These calculated values have been blurred a little, so none is exact

approximate HSE06 gives La on the Hf site next to a H interstitial (La$_{\mathrm{Hf}}$–H$_{\mathrm{i}}$) in monoclinic ordered Hf$_{0.5}$Zr$_{0.5}$O$_{2}$ in Pc, No. 7 (ordered alloy structure) a transition level below conduction band (0/-2) of 1.91 eV.

approximate HSE06 predicts that N on the O site next to Si on the Y site (N$_{\mathrm{O}}$–Si$_{\mathrm{Y}}$) in bixbyite Y$_{2}$O$_{3}$ (remark: N_O–Si_Y(+5) has rearranged away from the named sites; N_O–Si_Y(+5) may not be converged) has a transition level below conduction band (+5/+4) of 5.75 eV.

approximate HSE06 gives substitutional N next to substitutional O (N$_{\mathrm{C}}$–O$_{\mathrm{C}}$) in cubic diamond (C) a transition level below conduction band (0/-1) of 0.86 eV.

approximate HSE06 gives Si on the Hf site (Si$_{\mathrm{Hf}}$) in monoclinic HfO$_{2}$ a transition level below conduction band (+1/0) of 5.03 eV.

approximate HSE06 gives Be on B's site next to O on N's site in h-BN in P63/mmc (remark: at or just beyond a band edge in HSE06) a transition level below conduction band (0/-1) of -0.07 eV.

approximate HSE06 gives C on the N site next to Ge on the Al site (C$_{\mathrm{N}}$–Ge$_{\mathrm{Al}}$) in w-AlN a transition level below conduction band (0/-2) of 0.13 eV.

approximate HSE06 predicts that As on the Si site next to an O vacancy (As$_{\mathrm{Si}}$–V$_{\mathrm{O}}$) in α-quartz SiO$_{2}$ (remark: As_Si–v_O(+3) may not be converged; the host may rearrange around As_Si–v_O(+2); As_Si–v_O(+2) may not be converged; at or just beyond a band edge in HSE06) has a transition level below conduction band (+3/+2) of 8.37 eV.

approximate HSE06 predicts that O on the N site next to a Ga vacancy (O$_{\mathrm{N}}$–V$_{\mathrm{Ga}}$) in wurtzite GaN has a transition level below conduction band (0/-1) of 1.6 eV.